Estimated by a model fitted to DFT

According to estimated HSE06, the N-Li pair (N_O–Li_Si) in O4SiZr [I4_1/amd, tetragonal] has a binding energy (positive if they attract) (Li_Si(-3) + N_O(0) → Li_Si–N_O(-3)) of 0.11 eV.
According to ML-HSE06, the Y-Be pair (Y_Zr–Be_Zr) in monoclinic O2Zr [P2_1/c, monoclinic] has a binding energy (positive if they attract) (Be_Zr(-2) + Y_Zr(-1) → Be_Zr–Y_Zr(-3)) of -0.05 eV.